compound	space group	functional	result
tetragonal Sr4ZrZn5	P4/mmm	ML-r2SCAN	product of resistivity and electron mean free path along the most favourable axis 15.3 ×10⁻¹⁶ Ω m²
monoclinic TlCrGeTe3	P21/m	ML-r2SCAN+rVV10 shifted to the HSE06 gap	photovoltaic efficiency limit of a 0.5 μm film from direct optical transitions 11.7 %
rhombohedral Tl2SrTe2	R-3m	ML-r2SCAN and r2SCAN+rVV10	optical reflectivity at photon energies below E_g 0.243
rhombohedral IrTe6Br3	R-3c	ML-r2SCAN+rVV10 and r2SCAN	intensity of the strongest infrared line 630 km/mol